Surrogate-model predictions

cubic In2O3, Sn on the In site beside substitutional Be on the In sublattice
functional: ML-estimated HSE06
binding energy of the complex formed via Be_In(0) + Sn_In(+1) → Be_In–Sn_In(+1): 0.15 eV

4H-SiC (space group P63mc), vanadium on the Si site next to Te on the Si site
functional: estimated HSE06
remark: shallow levels aren't counted
(+/2+) defect level above the top of the valence band: 1.08 eV

polar orthorhombic HfO2 (space group Pca21), substitutional Lu on the Hf sublattice beside C replacing an O atom
functional: surrogate HSE06
neutral complex dissociation energy: 2.88 eV

rhombohedral LaAlO3, Mn on La's site next to a vacancy of O
functional: ML-predicted HSE06
pair binding energy (Mn_La(-1) + v_O(0) → Mn_La–v_O(-1)): 0.32 eV